Estimated by a model fitted to DFT

ML-r2SCAN+rVV10 gives R-3m KErTe2(10-14) on F-43m BN(110) an interfacial work of separation of 0.43 J/m^2. ML-r2SCAN+rVV10 predicts that the cubic NiMnSb (111)/β′-TaRu (101) interface has an interfacial work of separation of 3.62 J/m^2. ML-r2SCAN+rVV10 predicts that Fm-3m Al(100) on Pnma LaAsTe(001) (remark: this method failed a lab check: work of separation) has an interfacial work of separation of 0.89 J/m^2. ML-r2SCAN+rVV10 gives the monoclinic Pd$_{7}$Se$_{2}$ (10-1)/pyroxene-type BiGaO$_{3}$ (001) interface (remark: this method failed a lab check: work of separation) an interfacial work of separation of 1.01 J/m^2. ML-r2SCAN+rVV10 gives the orthorhombic Hf$_{3}$AlN (010)/TiSi$_{2}$ (010) [Fddd] interface an interfacial work of separation of 3.79 J/m^2. ML-r2SCAN+rVV10 gives the tetragonal Mo$_{2}$B (211)/bcc Li (110) interface an interfacial work of separation of 2.28 J/m^2. ML-r2SCAN+rVV10 predicts that I4/mmm Na2HgO2(001) on C2/c LaNbO4(110) has an interfacial work of separation of 0.8 J/m^2. ML-r2SCAN+rVV10 predicts that the tetragonal PtS (101)/orthorhombic Ag$_{2}$O$_{3}$ (010) interface has an interfacial work of separation of 2.19 J/m^2. ML-r2SCAN+rVV10 predicts that the tetragonal Sn (100)/perovskite PrScO$_{3}$ (001) interface (remark: this method failed a lab check: work of separation) has an interfacial work of separation of 0.94 J/m^2. ML-r2SCAN+rVV10 predicts that the cubic TmAu (111)/trigonal Cs$_{2}$PtC$_{2}$ (10-10) interface (remark: this method failed a lab check: work of separation) has an interfacial work of separation of 0.55 J/m^2. ML-r2SCAN+rVV10 gives P63/mmc Er(10-10) on I41/amd TiO2(101) (remark: this method failed a lab check: work of separation) an interfacial work of separation of 2.98 J/m^2. ML-r2SCAN+rVV10 predicts that the hexagonal TaB$_{2}$ (0001)/L21 Co$_{2}$FeAl (110) interface has an interfacial work of separation of 5.01 J/m^2. ML-r2SCAN+rVV10 predicts that the tetragonal Hf$_{5}$Te$_{4}$ (110)/monoclinic As$_{2}$Te$_{3}$ (001) interface (remark: this method failed a lab check: work of separation) has an interfacial work of separation of 0.76 J/m^2. ML-r2SCAN+rVV10 gives the hexagonal Ti (10-10)/tetragonal WB (001) interface an interfacial work of separation of 5.22 J/m^2. ML-r2SCAN+rVV10 gives the L21 Co$_{2}$MnSn (100)/cubic BaSnO$_{3}$ (100) interface (remark: this method failed a lab check: work of separation) an interfacial work of separation of 3.09 J/m^2. ML-r2SCAN+rVV10 predicts that the orthorhombic RuB$_{2}$ (100)/orthorhombic SrSi$_{6}$N$_{8}$ (010) interface (remark: this method failed a lab check: work of separation) has an interfacial work of separation of 2.92 J/m^2. ML-r2SCAN+rVV10 gives the tetragonal TiAl (001)/bcc Na (111) interface an interfacial work of separation of 1.1 J/m^2. ML-r2SCAN+rVV10 predicts that the cubic MgS (100)/rock-salt LiF (100) interface has an interfacial work of separation of 0.36 J/m^2. ML-r2SCAN+rVV10 predicts that the hexagonal Ti (10-10)/cubic HoTl (111) interface has an interfacial work of separation of 2.94 J/m^2. ML-r2SCAN+rVV10 gives the orthorhombic FeAl$_{6}$ (100)/cubic CsH (110) interface (remark: this method failed a lab check: work of separation) an interfacial work of separation of 1.11 J/m^2. ML-r2SCAN+rVV10 predicts that Pm-3m TiIr3(100) on Fm-3m ScB12(110) has an interfacial work of separation of 4.88 J/m^2. ML-r2SCAN+rVV10 gives the cubic TbHg (100)/hexagonal YCu$_{5}$ (0001) interface an interfacial work of separation of 2.87 J/m^2. ML-r2SCAN+rVV10 predicts that the KBr (001)/Cu (111) interface (remark: this method failed a lab check: a work of adhesion's change between two substrates) has an interfacial work of separation of 0.41 J/m^2. ML-r2SCAN+rVV10 predicts that the hexagonal PtSb (10-10)/cubic LaPd$_{3}$ (100) interface has an interfacial work of separation of 2.46 J/m^2. ML-r2SCAN+rVV10 predicts that the Ca-terminated CaTiO$_{3}$ (010)/Ag (001) interface (remark: this method failed a lab check: a work of adhesion's change between two substrates) has an interfacial work of separation of 0.72 J/m^2. ML-r2SCAN+rVV10 gives the tetragonal MoSi$_{2}$ (001)/C15 PrMg$_{2}$ (100) interface an interfacial work of separation of 3.21 J/m^2. ML-r2SCAN+rVV10 gives the tetragonal CoPt (001)/tetragonal CuGaTe$_{2}$ (103) interface (remark: this method failed a lab check: work of separation) an interfacial work of separation of 2.59 J/m^2. ML-r2SCAN+rVV10 predicts that the CsCl-type YbIn (110)/rhombohedral KLuS$_{2}$ (10-11) interface (remark: this method failed a lab check: work of separation) has an interfacial work of separation of 0.63 J/m^2. ML-r2SCAN+rVV10 gives P21/m ZrSe3(001) on Pnnm FeAs2(010) an interfacial work of separation of 0.28 J/m^2. ML-r2SCAN+rVV10 gives the cubic LaPt$_{2}$ (110)/perovskite GdScO$_{3}$ (100) interface (remark: this method failed a lab check: work of separation) an interfacial work of separation of 1.94 J/m^2. ML-r2SCAN+rVV10 predicts that the orthorhombic NbB (001)/rhombohedral Y$_{2}$C (0001) interface has an interfacial work of separation of 2.77 J/m^2. ML-r2SCAN+rVV10 predicts that the cubic MgSe$_{2}$ (100)/cubic CaS (100) interface has an interfacial work of separation of 0.38 J/m^2.